Estimates from a network trained on simulations for known or invented materials:

| Crystal | Symmetry | Case | Functional | Result |
|---|---|---|---|---|
| DyY₃S₆ | P2₁/m, #11 | - | ML-r2SCAN+rVV10 | volume 22.8 Å³/atom |
| CaY₂Se₄ | I4̄2d, #122 | - | ML-r2SCAN+rVV10 | hole mass (in the ab plane) 0.61 m_e |
| Ca₃Mg₂Zn₇ | R3̄m, #166 | - | ML-r²SCAN | interband ε2 (2 eV) 11.0 |
| CuGa2RhS5 | Cmcm | - | ML-r2SCAN+rVV10 | elastic constant (C13) 42 GPa |
| Na₂PdAu₂Br₄ | I4/mmm, #139 | at 300 kelvin | ML-r2SCAN+rVV10 | four phonon percent of heat carrying phonons scattering 22.9 |
| Y₃Zr₂Al₃Ir₁₄ | Pmmn, #59 | - | ML-r²SCAN | Debye temperature 350 K |
| PbAu2F8 | P21/c | - | ML-r2SCAN+U | elastic constant (C11) 54 GPa |
| In (110) grown on TbMg (110) | - | - | ML-r2SCAN+rVV10 | shortest distance across 3.00 Å |